{"formula": "Co2Si (100) on top of HfPdSn (110)", "xc": "ML-r²SCAN+rVV10", "remark": "this method failed a lab check", "work of interfacial separation [J/m²]": 4.11}
{"formula": "a-Ba0.9La0.1O1.05/single-layer WS2 stack", "xc": "ML-r²SCAN with hybrid band edges", "remark": "a learned potential made the glass; this method failed a lab check", "conduction band offset (Ba0.9La0.1O1.05 relative to WS2) [eV]": 2.55}
{"formula": "Pt3Sr/a-HfO2 interface", "xc": "ML-r2SCAN", "remark": "a learned potential made the glass", "unrelaxed work of separation [J/m²]": 2.17}
{"formula": "Na4WSe4S", "sg": "P3", "xc": "ML-HSE06", "predicted bandgap energy [eV]": 1.57}
{"formula": "In0.8125Al0.1875P–AlAs0.25P0.75 heterointerface on GaAs(001)", "xc": "ML-HSE06+SOC", "remark": "this method failed a lab check", "band offset CBM(AlAs0.25P0.75) − CBM(In0.8125Al0.1875P) [eV]": -0.30}
{"formula": "InGaN2 (100) [wurtzite (11-20)] on top of ZnSe (110), fit 2", "xc": "ML-r²SCAN+rVV10 with HSE06 band edges", "band offset VBM(InGaN2) − VBM(ZnSe) [eV]": -0.31}
{"formula": "CeFe(PO4)2", "sg": "P2_1/m", "xc": "ML-r2SCAN", "remark": "without LO-TO splitting", "highest-frequency Γ mode without LO–TO splitting [cm-1]": 1153}
{"formula": "β-AlIn0.5Ga0.5O3–β-AlIn0.25Ga0.75O3 heterointerface on β-Al0.25In0.25Ga1.5O3(010)", "xc": "an ML model of a dielectric-dependent hybrid+SOC", "remark": "this method failed a lab check", "band offset CBM(β-AlIn0.25Ga0.75O3) − CBM(β-AlIn0.5Ga0.5O3) [eV]": 0.55}
{"formula": "Ir8Rh", "sg": "I4/mmm", "xc": "ML-r2SCAN", "plasma energy ħω_p [eV]": 8.50}
{"formula": "Zr3Sc4O12", "sg": "C2/m", "case": "(0 0 1) face", "xc": "ML-r2SCAN", "ionisation energy [eV]": 6.87}
{"formula": "CsThAgPo3", "sg": "P2_1/m", "xc": "ML-r2SCAN", "average electron effective mass [m_e]": 0.81}
{"formula": "Sr2Li2LuInF12", "sg": "C2/m", "xc": "ML-r2SCAN", "shear elastic modulus [GPa]": 28.9}
{"formula": "PtInTe", "sg": "R-3m", "xc": "ML-r²SCAN+rVV10", "formation enthalpy [eV/atom]": -0.46}
{"formula": "TmRuZn", "sg": "Pnma", "case": "(0 0 1) face", "xc": "ML-r²SCAN+rVV10", "surface energy σ [J/m²]": 1.76}
{"formula": "Cs4Na2Ir2Br3Cl9", "sg": "P222", "xc": "ML-HSE06", "predicted bandgap energy [eV]": 3.37}
{"formula": "CrB3", "sg": "P6_3/mmc", "xc": "ML-r2SCAN", "compression modulus [GPa]": 261}
{"formula": "YAgGe2S6", "sg": "C2/c", "xc": "ML-r2SCAN", "shear elastic modulus [GPa]": 18.1}
{"formula": "a-Al0.5Ga0.5O0.33N0.78/GaN stack", "xc": "ML-r²SCAN with hybrid band edges", "remark": "a learned potential made the glass; this method failed a lab check", "conduction band offset (Al0.5Ga0.5O0.33N0.78 relative to GaN) [eV]": 0.68}
{"formula": "a-Si0.8Er0.2O1.9/4H-SiC stack", "xc": "ML-r²SCAN with hybrid band edges", "remark": "a learned potential made the glass; this method failed a lab check; 4f levels left out", "conduction band offset (Si0.8Er0.2O1.9 relative to 4H-SiC) [eV]": 2.35}
{"formula": "Na5YMo4O16", "sg": "I4_1/a", "xc": "ML-HSE06", "remark": "without LO-TO splitting", "highest-frequency Γ mode without LO–TO splitting [cm-1]": 966}
{"formula": "Ca2Ga2S5", "sg": "Pbca", "case": "at 300 K", "xc": "ML-r2SCAN", "k_L (no isotope scattering) [W/(m K)]": 1.25}
{"formula": "Ba4Ge23Ir9Pd4", "sg": "P4/m", "case": "Ir_Ge–Ge_Ir double antisite, charge: 0", "xc": "ML-r2SCAN", "antisite pair formation energy (nearby sites) [eV]": 1.89}
{"formula": "CrW/a-ZrO2 interface", "xc": "ML-r2SCAN", "remark": "a learned potential made the glass", "unrelaxed work of separation [J/m²]": 3.20}
{"formula": "ZnCuGa4O8", "sg": "R3m", "xc": "ML-HSE06", "high-frequency dielectric constant ε_∞": 3.84}
{"formula": "amorphous hafnium aluminum oxide (Al/(Hf+Al) = 0.4)", "xc": "ML-r²SCAN+rVV10", "remark": "a learned potential made the glass", "E [GPa]": 156}
{"formula": "Zr3Au/a-ZrO2 interface", "xc": "ML-r2SCAN", "remark": "a learned potential made the glass", "unrelaxed work of separation [J/m²]": 3.79}
{"formula": "V3Rh/AlGaSb2 (001)", "xc": "ML-r²SCAN with HSE06 band edges", "remark": "this method failed a lab check", "n-type Schottky barrier height [eV]": 0.60}
{"formula": "BaCaS2", "sg": "P4/mmm", "xc": "ML-r²SCAN+rVV10", "formation enthalpy [eV/atom]": -2.36}
{"formula": "LiCaAs", "sg": "P-6m2", "case": "antisite lithium on the calcium sublattice, in the growth regime where the defect forms most readily", "xc": "ML-r²SCAN+rVV10 with HSE06 band edges", "remark": "further charges may be stable", "formation energy (E_F = E_g/2) [eV]": 0.64}
{"formula": "FePt (100)/SnO (001) contact", "xc": "ML-r²SCAN+rVV10 with HSE06 band edges", "remark": "this method failed a lab check", "n-type Schottky barrier height [eV]": -0.09}
{"formula": "Al0.75Ga0.25As–AlAs0.5625P0.4375 heterointerface on Al0.375Ga0.625P(001)", "xc": "ML-HSE06+SOC", "remark": "this method failed a lab check", "band offset VBM(Al0.75Ga0.25As) − VBM(AlAs0.5625P0.4375) [eV]": 0.44}
{"formula": "In5HCl4O6", "sg": "P2_1", "xc": "ML-r²SCAN+rVV10", "formation enthalpy [eV/atom]": -1.61}